Within ML-r²SCAN+rVV10 with HSE06 band edges, the CuZn(110)–thortveitite-structured Sc2Si2O7(110) interface is found to have an n-type SBH of 1.94 eV.
Within ML-r²SCAN+rVV10 with HSE06 band edges, the Pd(001)–monazite-structured LaPO4(010) interface is found to have an n-type SBH of 4.20 eV.
Within ML-r²SCAN+rVV10 with HSE06 band edges, the Au(111)–scheelite-structured CaMoO4(001) interface is found to have an n-type SBH of 1.17 eV.
Within ML-r²SCAN+rVV10 with HSE06 band edges, the AgMg(110)–antifluorite-structured Li2O(111) interface is found to have an n-type SBH of 4.69 eV.
Nb(110) on MgGa2O4(001) (spinel structure) was studied in ML-r²SCAN+rVV10 with HSE06 band edges, where its n-type SBH equals 0.85 eV.
Au(111) on SnO(001) (litharge structure) was studied in ML-r²SCAN+rVV10 with HSE06 band edges, where its n-type SBH equals -0.30 eV.
Within ML-r²SCAN+rVV10 with HSE06 band edges, the W(110)–scheelite-structured CaWO4(112) interface is found to have an n-type SBH of 1.26 eV.
the Ga(010)–matlockite-structured BiOCl(001) interface was studied in ML-r²SCAN+rVV10 with HSE06 band edges, where its n-type SBH equals 0.15 eV.
the Rh(001)–K-terminated cubic perovskite-structured KMgF3(001) interface was studied in ML-r²SCAN+rVV10 with HSE06 band edges, where its n-type SBH equals 5.71 eV.
Within ML-r²SCAN+rVV10 with HSE06 band edges, the Y(0001)–TiO2(001) (anatase type) interface is found to have an n-type SBH of -0.01 eV.
the Fe(110)–lithiophosphate-structured Li3PO4(010) interface was studied in ML-r²SCAN+rVV10 with HSE06 band edges, where its n-type SBH equals 3.86 eV.
Within ML-r²SCAN+rVV10 with HSE06 band edges, the Re(0001)–antifluorite-structured Li2O(111) interface is found to have an n-type SBH of 5.10 eV.
the Mg(0001)–Zr-terminated orthorhombic perovskite-structured SrZrO3(010) interface was studied in ML-r²SCAN+rVV10 with HSE06 band edges, where its n-type SBH equals 0.94 eV.
NiAl(110) on In2O3(11−20) (corundum structure) was studied in ML-r²SCAN+rVV10 with HSE06 band edges, where its n-type SBH equals -0.62 eV.
the CuAu(101)–ZrO2-terminated cubic perovskite-structured BaZrO3(001) interface was studied in ML-r²SCAN+rVV10 with HSE06 band edges, where its n-type SBH equals 2.00 eV.
Sn(100) on ZrO2(001) (baddeleyite structure) was studied in ML-r²SCAN+rVV10 with HSE06 band edges, where its n-type SBH equals 1.15 eV.
Within ML-r²SCAN+rVV10 with HSE06 band edges, the Sn(100)–rock salt-structured LiF(110) interface is found to have an n-type SBH of 6.11 eV.
Ru(0001) on BaWO4(001) (scheelite structure) was studied in ML-r²SCAN+rVV10 with HSE06 band edges, where its n-type SBH equals 2.04 eV.
the W(110)–pseudobrookite-structured Ta3N5(011) interface was studied in ML-r²SCAN+rVV10 with HSE06 band edges, where its n-type SBH equals 0.26 eV.
Within ML-r²SCAN+rVV10 with HSE06 band edges, the Cu3Au(111)–rhombohedral perovskite-structured LaAlO3(10−14) interface is found to have an n-type SBH of 1.72 eV.
Within ML-r²SCAN+rVV10 with HSE06 band edges, the Ag(111)–molybdite-structured MoO3(100) interface is found to have an n-type SBH of 0.41 eV.
Cu(111) on LiCl(110) (rock salt structure) was studied in ML-r²SCAN+rVV10 with HSE06 band edges, where its n-type SBH equals 3.91 eV.
TiN(001) on CaMoO4(001) (scheelite structure) was studied in ML-r²SCAN+rVV10 with HSE06 band edges, where its n-type SBH equals 0.34 eV.
Within ML-r²SCAN+rVV10 with HSE06 band edges, the Cd(0001)–matlockite-structured BiOCl(001) interface is found to have an n-type SBH of -0.17 eV.
Within ML-r²SCAN+rVV10 with HSE06 band edges, the CoAl(110)–β-YF3-structured YF3(010) interface is found to have an n-type SBH of 3.68 eV.
the CuPd(110)–Sn-terminated orthorhombic perovskite-structured SrSnO3(010) interface was studied in ML-r²SCAN+rVV10 with HSE06 band edges, where its n-type SBH equals 1.27 eV.
Fe(110) on Sr2TiO4(001) (K2NiF4 structure) was studied in ML-r²SCAN+rVV10 with HSE06 band edges, where its n-type SBH equals 0.04 eV.
Pd(111) on Sr-ended SrHfO3(101) (orthorhombic perovskite structure) was studied in ML-r²SCAN+rVV10 with HSE06 band edges, where its n-type SBH equals 3.27 eV.
the Al(111)–rock salt-structured NaF(110) interface was studied in ML-r²SCAN+rVV10 with HSE06 band edges, where its n-type SBH equals 1.86 eV.
Within ML-r²SCAN+rVV10 with HSE06 band edges, RuAl(110) on LiTaO3(11−20) (lithium niobate structure) is found to have an n-type SBH of 1.49 eV.
Within ML-r²SCAN+rVV10 with HSE06 band edges, the Fe(110)–fluorite-structured SrF2(110) interface is found to have an n-type SBH of 3.24 eV.
Within ML-r²SCAN+rVV10 with HSE06 band edges, the Ag(001)–SiO2(101) (α-cristobalite type) interface is found to have an n-type SBH of 3.43 eV.